Machine-learning estimates, not calculations

surrogate HSE06 run on anatase (TiO2), Ga_Ti-Na_Ti pair finished: complex binding energy, Ga_Ti(-1) + Na_Ti(-1) → Ga_Ti–Na_Ti(-2) = 0.39 eV
ML-estimated HSE06 run on wurtzite GaN, nearest-neighbour pair of C substituting for Ga and substitutional Sr on the Ga site finished: binding energy (positive if they attract) (C_Ga(+1) + Sr_Ga(0) → C_Ga–Sr_Ga(+1)) = 1.56 eV
ML-HSE06 run on silicon, interstitial Mn beside an extra, interstitial Li atom finished: energy gain upon Li_i(+1) + Mn_i(+1) → Li_i–Mn_i(+2) = -0.04 eV
ML-predicted HSE06 run on diamond, nearest-neighbor pair of interstitial N and a vacancy on the C site (remark: shallow levels aren't counted) finished: 0/-1 charge-state transition energy above the VBM = 2.64 eV
ML-predicted HSE06 run on 4H-SiC, B_C-N_i pair finished: association energy for B_C(-1) + N_i(+1) → B_C–N_i(0) = 1.85 eV
ML-predicted HSE06 run on rhombohedral LaAlO3, Mg_Al substitution beside iron at an aluminum site (remark: shallow levels aren't counted) finished: E_C − ε(+1/0) = 4.69 eV
surrogate r2SCAN run on BAs, +1 state of the Na_B-V_B pair, zinc-blende finished: migration barrier = 3.61 eV
ML-HSE06 run on antiferrodistortive SrTiO3, Fe at a Ti site beside Cd on the Sr site (remark: shallow levels aren't counted) finished: energy of the +2/+1 transition above the valence band top = 0.4 eV
estimated HSE06 run on wurtzite ZnO (P63mc), manganese on the zinc site beside a Mg_Zn substitution finished: binding energy associated with Mg_Zn(0) + Mn_Zn(0) → Mg_Zn–Mn_Zn(0) = 0.02 eV
estimated HSE06 run on 2H-AlN, Si substituting for N with Mg occupying one Al site as its nearest neighbour (remark: shallow levels aren't counted) finished: transition level for +5/+4 relative to the VBM = 0.07 eV
ML-predicted HSE06 run on polar orthorhombic HfO2, Zr on the Hf sublattice in the first coordination shell of a single Lu atom replacing Hf finished: Fermi-level-dependent binding energy at mid-gap = 0 eV
estimated HSE06 run on β-Si3N4, complex of oxygen in place of one nitrogen atom and yttrium on the silicon site (remark: shallow levels aren't counted) finished: thermodynamic -2/-4 level above the valence band = 5.67 eV
ML-predicted HSE06 run on zinc-blende ZnSe, Br substituting for Se with a vacancy left by a missing Se atom as its nearest neighbour finished: reaction energy gain for Br_Se(+1) + v_Se(0) → Br_Se–v_Se(+1) = 0.23 eV
estimated HSE06 run on monoclinic ZrO2, Ba_Zr-W_Zr pair finished: fixed-charge binding energy for Ba_Zr(+1) + W_Zr(+2) → Ba_Zr–W_Zr(+3) = -0.17 eV
ML-predicted HSE06 run on rock-salt MgO, K substituting for Mg paired with interstitial F finished: pair binding energy at total charge -2 = 0.23 eV
ML-predicted HSE06 run on cubic Y2O3 (Ia-3), Hf at a site normally held by Y and substitutional I on the O site on neighbouring sites finished: binding energy (positive if they attract) (Hf_Y(+1) + I_O(-1) → Hf_Y–I_O(0)) = 0.91 eV
estimated r2SCAN run on GaSb (F-43m), vacancy-mediated Ta_Ga (V_Ga partner) with charge 0, zinc-blende finished: hopping barrier for long-range diffusion = 1.85 eV
ML-HSE06 run on alpha-quartz SiO2, nearest-neighbour configuration of one Cd atom in place of a host Si atom and one Li atom in an interstitial position finished: binding energy for Cd_Si(-1) + Li_i(+1) → Cd_Si–Li_i(0) = 1.69 eV
ML-estimated HSE06 run on alpha-Al2O3 (R-3c), O atom at an interstitial site beside Mn at an Al site (remark: shallow levels aren't counted) finished: location of ε(-3/-4) above the valence band edge = 7.91 eV
ML-estimated HSE06 run on HfZrO4 (Pc), Re on Hf's site next to Si on Hf's site, an ordered alloy (remark: shallow levels aren't counted) finished: E_C − ε(0/-1) = 1.05 eV
ML-HSE06 run on zinc-blende GaAs (F-43m), complex of F replacing an As atom and S substituting for As finished: binding energy (Fermi level at mid-gap) = 0.38 eV
ML-estimated HSE06 run on zinc-blende CdTe, nearest-neighbor pair of a Se atom occupying a Te site and a Br_Te substitution finished: binding energy of the neutral pair = 0.06 eV
ML-predicted HSE06 run on Ge-I, interstitial lithium beside a Cu_i interstitial finished: binding energy (positive if they attract) (between neutral defects) = 0.08 eV
surrogate HSE06 run on quartz-type GeO2, Sc on Ge's site next to Y on Ge's site finished: binding energy when E_F lies at the conduction band's bottom = -0.74 eV